Source of all values: a machine-learned model estimating the named method's output, not calculations or measurements. Some random noise has been added.

The ML-estimated DFT (r2SCAN) result for the work of separation of a layer of In (101) on a substrate of B-terminated MgB₂ (0001) with 1.12 ML of sulfur sandwiched between them (remark: not checked against measurements) is 0.65 J/m2.
Evaluating the bulk-to-interface segregation energy for a single molybdenum interstitial at the plane of contact between Ni₂Si and SiGe (110) (remark: an idealized interface) with ML-estimated DFT (r2SCAN) gives about -1.6 eV.
Our ML-estimated r2SCAN+rVV10 estimate of the relaxed separation work (lower of the values for leaving the impurity on the film or on the substrate) for an overlayer of Zr (0001) on La₂O₃ (0001) with fluorine at a coverage of 0.58 ML at the buried interface (remark: this method failed a lab check: a work of adhesion's change between two substrates) is 1.6 J/m2.
ML-estimated hybrid DFT (HSE06) predicts the E<sub>bind</sub> (neutral pair from neutral constituents, positive means attraction) for a substitutional bismuth impurity at the lanthanum site adjacent to an oxygen self-interstitial in rhombohedral LaAlO<sub>3</sub> (R-3c, no. 167) to be 3.2 eV.
What does ML-estimated hybrid DFT (HSE06) give for the binding energy (positive if they attract) (between neutral defects) of a complex of interstitial Ag and interstitial Fe in germanium (Ge)? 1.05 eV.
